Surrogate-model predictions

β-gallium oxide [C2/m], N interstitial migration, q = -3 by estimated HSE06 => migration barrier 1.54 eV
baddeleyite-type hafnium oxide, Se–Cu complex (Se_O–Cu_Hf) by surrogate HSE06 => pair binding energy for n-type limit, EF = Ec (energy released on pairing) 1.37 eV
β-silicon carbide, vacancy–Zn complex (Va_Si–Zn_C) by ML-HSE06 => pair binding energy for EF = Ev + Eg/2 (energy released on pairing) 4.07 eV
theta-alumina, Li–vacancy complex (Liᵢ–Va_O) by ML-HSE06 (remark: shallow levels aren't counted) => acceptor level (0/1-) above Ev 6.55 eV
wurtzite AlN [P63mc], Sr on Al's site next to Zn on Al's site by estimated HSE06 => pair binding energy for neutral pair from neutral constituents (energy released on pairing) 0.69 eV
α-quartz germanium dioxide [P3₁21], Ti–Mg complex (Ti_Ge–Mg_Ge) by ML-estimated HSE06 => pair binding energy for Mg_Ge¹⁻ + Ti_Ge⁰ -> (Mg_Ge–Ti_Ge)¹⁻ (energy released on pairing) 0.49 eV
α-gallium nitride, Re–C complex (Re_Ga–C_Ga) by ML-predicted HSE06 => pair binding energy for C_Ga¹⁺ + Re_Ga⁰ -> (C_Ga–Re_Ga)¹⁺ (energy released on pairing) 0.69 eV
diamond cubic silicon, Se–Sb complex (Se_Si–Sb_Si) by ML-HSE06 => pair binding energy for Sb_Si¹⁺ + Se_Si¹⁺ -> (Sb_Si–Se_Si)²⁺ (energy released on pairing) -0.23 eV